Surrogate-model predictions

Task: estimate the ML-estimated hybrid DFT (HSE06) result for the (Si(Hf) + Re(Hf)) complex in ferroelectric orthorhombic hafnium oxide.
Answer: pair binding energy ((Re(Hf)-Si(Hf))^{+} from Re(Hf)^{+} + Si(Hf)^{0}, positive means attraction) 0.27 eV